Estimates, from a fitted model

For each compound: ML-estimated Young's modulus [GPa]; ML-estimated compression modulus [GPa]; ML-estimated enthalpy of formation from the elements [eV/atom]; ML-estimated thermal conductivity [W/mK]
CMn₀.₉₄Cr₀.₀₆Ge 180 130 0.09 8
Fe3W2O9 139 140 -1.93 3.0
Ti6BGaC4 333 180 -0.91 29
Ni$_{6}$AlSiC$_{4}$ 183 200 -0.11 15
cubic TiC$_{0.12}$N$_{0.88}$ (space group Fm-3m, no. 225) 468 300 -1.69 49
Ti$_{0.85}$Cu$_{0.15}$B$_{1.97}$ 494 230 -0.90 64
MnAlAs$_{2}$ 72 62 -0.42 10
orthorhombic Pt$_{5}$Mg (space group Cmmm, no. 65) 212 220 -0.33 40
AuBi 46.9 67 -0.04 29
Fe$_{3.95}$Ge$_{0.05}$N$_{0.95}$ 105 150 -0.03 13
LiCoPS$_{4}$ 42.7 31 -0.71 2.2
cubic Ta$_{0.95}$Nb$_{0.05}$C$_{0.994}$ (space group Fm-3m, no. 225) 512 340 -0.74 50
Al0.984Au0.06Ni0.904Sr0.048 (space group Pm-3m) 193 140 -0.58 39
Al$_{2}$Si$_{2}$O$_{7}$ 234 160 -3.27 10
CuCd$_{0.85}$Zn$_{0.15}$InSe$_{3}$ 53 55 -0.58 1.7
PrNbTaTiLuC$_{5}$ 319 200 -0.73 15